- Ba2B4Se13 (P21/c), C on Se's site: ML-r²SCAN with HSE06 band edges (remark: further charges may be stable) acceptor ionization energy (0/-) 1.3 eV
- cubic ZnS(100) covered by face-centered cubic Rh(111): ML-r²SCAN+rVV10 (remark: this method failed a lab check) work of separation 2.2 J m⁻²